Machine-learning estimates, not calculations

cubic Fe(110) on a hexagonal V2AlC(10-10) substrate / surrogate r2SCAN+rVV10 / separation work: 2.9 J/m2
orthorhombic Nb3B4(101) on an orthorhombic Zr2Se(100) substrate / surrogate r2SCAN+rVV10 / separation work: 2.4 J/m2
rhombohedral SrSn2As2(0001) on a trigonal BaMg2Bi2(0001) substrate / surrogate r2SCAN+rVV10 (remark: this method failed a lab check: work of separation) / separation work: 0.5 J/m2
Pnma IrSi(101) on I4/mmm Ba2ZrO4(001) / surrogate r2SCAN+rVV10 (remark: this method failed a lab check: work of separation) / separation work: 1.5 J/m2
fluorite-type PtIn2(111) on a bcc Li(110) substrate / surrogate r2SCAN+rVV10 / separation work: 1.8 J/m2
R-3m PtCoO2(0001) on P63/mmc Zr(10-11) / surrogate r2SCAN+rVV10 / separation work: 7 J/m2
Pm-3m HfRu(110) on R-3c FeBO3(0001) / surrogate r2SCAN+rVV10 (remark: this method failed a lab check: work of separation) / separation work: 2.7 J/m2
bcc W(110) on a cubic CoGa(111) substrate / surrogate r2SCAN+rVV10 / separation work: 5 J/m2